formula  symmetry  theory  lowest volume plasmon energy Ep [eV]
Pt2PdSn  No. 123  ML-DFT (r2SCAN)  20.2